Estimates for ideal, clean interfaces

crystal & method & remark & W$_{sep}$ [J/m2] \\
\hline
orthorhombic CrB (010)/β-Ta$_{2}$N (0001) interface & surrogate r2SCAN+rVV10 & - & 5.8 \\
orthorhombic BaAg$_{2}$ (011)/rutile RuO$_{2}$ (100) interface & surrogate r2SCAN+rVV10 & - & 2.1 \\
P6/mmm YGa2(11-20) on F-43m BeTe(111)B & surrogate r2SCAN+rVV10 & this method failed a lab check: work of separation & 1.2 \\
cubic PbSe (100)/orthorhombic Sr$_{3}$As$_{4}$ (010) interface & surrogate r2SCAN+rVV10 & - & 0.7 \\
tetragonal CuAl$_{2}$ (110)/cubic SrCl$_{2}$ (111) interface & surrogate r2SCAN+rVV10 & this method failed a lab check: work of separation & 0.4 \\
P63/mmc Er(10-10) on P4mm BaTiO3(100) & surrogate r2SCAN+rVV10 & this method failed a lab check: work of separation & 3.1 \\
cubic Pd$_{3}$Sn (100)/tetragonal ZrS (001) interface & surrogate r2SCAN+rVV10 & - & 1.9 \\
pyrite-type PdSb$_{2}$ (100)/hexagonal PtSn (10$\bar{1}$1) interface & surrogate r2SCAN+rVV10 & - & 1.8 \\
L12 ThRh$_{3}$ (100)/L10 MnPt (001) interface & surrogate r2SCAN+rVV10 & - & 6 \\
bcc Ta (110)/hexagonal TaS$_{2}$ (0001) interface & surrogate r2SCAN+rVV10 & - & 3 \\
hexagonal BaAg$_{5}$ (10$\bar{1}$0)/cubic ZrRu (100) interface & surrogate r2SCAN+rVV10 & - & 2.7 \\
cubic GaP (110)/cubic ScNiBi (110) interface & surrogate r2SCAN+rVV10 & - & 1.4 \\
monoclinic YTaO$_{4}$ (010)/wurtz-stannite Cu$_{2}$HgSiSe$_{4}$ (010) interface & surrogate r2SCAN+rVV10 & - & 0.3 \\
tetragonal MoSi$_{2}$ (001)/orthorhombic CaTi$_{2}$O$_{4}$ (021) interface & surrogate r2SCAN+rVV10 & - & 3.1 \\
Au (111) on top of ZnF$_{2}$ (100) (rutile type) & surrogate r2SCAN+rVV10 & this method has passed no lab check, and failed one on pairs that react & 0.4 \\
cubic ZrB$_{12}$ (111)/B2 TiRe (100) interface & surrogate r2SCAN+rVV10 & - & 6.2 \\